# Neural-network predictions for possibly hypothetical materials (not first-principles results)

Within ML-r2SCAN meta-GGA, Sc3Nb12In4Mo3Pt2 (space group Pmn21) is found to have a ρλ product along the best axis of 15.3 ×10⁻¹⁶ Ω m².
Within ML-r2SCAN+U, Zn20Cr9In3O48 (space group P-3m1) is found to have a ρλ product along the best axis of 199 ×10⁻¹⁶ Ω m².